Output of a DFT surrogate for known or invented materials (not simulated directly)

Crystal  Space group  Case  Method  Remark  Result
monoclinic lanthanum niobate  C2/c, no. 15  -  ML-HSE06  -  electronic permittivity 4.18
tetragonal GaAlSb2  P-4m2, no. 115  -  ML-r²SCAN+rVV10  -  mean linear thermal expansion at 300 K 5.3 ppm/K
HfMn8Al3  P3m1  (01-13) surface  ML-r2SCAN  -  surface energy 1.83 J/m2
trigonal Eu7Al15Si  P-3, no. 147  -  ML-r2SCAN  -  predicted band gap 0.00 eV
Cs2HgO2  I4/mmm  (110) surface  ML-r²SCAN+D4  -  ionization energy 3.81 eV
Si15.5Al8.5Zr8.5Sr4.4O59.4N3.8 glass  -  -  ML-r²SCAN+rVV10  a learned potential made the glass  density 3.50 g/cm³
trigonal CsScNb6Br18  P-31c, no. 163  -  ML-r²SCAN+rVV10  -  mean electron effective mass 11.1 m_e
orthorhombic Sr3CrN4  Pnma, no. 62  -  ML-r2SCAN  -  hole mass 2.45 m_e
rhombohedral Sr2Mg5Cd2Te5As2Se  R3m, no. 160  -  ML-r2SCAN  -  electronic permittivity 6.27
TiCu2Al on SiGe(110)  -  -  ML-r2SCAN  -  interface energy 0.93 J/m²
monoclinic Sm(HSeO3)(SeO3)  Cc, no. 9  O vacancy  ML-r²SCAN+rVV10 with HSE06 band edges  further charges may be stable; 4f levels left out  transition level above valence band (+1/0) 2.21 eV
Zr3Cu4Si2 on Ga2AsP(001)  -  -  ML-r2SCAN  -  interface energy 0.19 J/m²
tetragonal BaSi2TeSe9  I-42d, no. 122  Si vacancy diffusion, ion charge: 1, path: the easiest  ML-HSE06 on a learned potential's paths  -  migration barrier 1.12 eV
monolayer InSe on Ti(10-10)  -  -  ML-r²SCAN+rVV10 with HSE06 band edges  this method failed a lab check  electron barrier 0.93 eV
Y (0001) on top of bixbyite-type Y2O3 (110)  -  -  ML-r²SCAN+rVV10  this method failed a lab check  work of separation 1.62 J/m²
tetragonal Hf2Al5Ge  P-4m2, no. 115  -  ML-r2SCAN  -  predicted band gap 0.00 eV
orthorhombic germanium selenide  Pmn21, no. 31  -  ML-r2SCAN  -  formation energy -0.19 eV/atom
trigonal BaCa2P2  P-3m1, no. 164  -  ML-r²SCAN+rVV10  without LO-TO splitting  highest zone-center phonon frequency 264 cm-1
Ti3Rh5 on AlGaN2(000-1)  -  -  ML-r²SCAN with HSE06 band edges  this method failed a lab check  electron barrier 1.85 eV
amorphous Ge47Sb29S24  -  -  ML-r2SCAN  a learned potential made the glass  static dielectric constant 27.5
bilayer of AuS  -  -  ML-r²SCAN+rVV10  this method failed a lab check  work of separation 0.377 J/m²
Pm-3m LaZn(110) on Pnna GeAsSe(001)  -  -  ML-r²SCAN+rVV10 with HSE06 band edges  this method failed a lab check  electron barrier 1.15 eV
amorphous Hf33Se67  -  -  ML-r²SCAN+rVV10  a learned potential made the glass  formation energy -1.42 eV/atom
tetragonal Y2InAs  I-42d, no. 122  -  ML-HSE06  -  predicted band gap 0.00 eV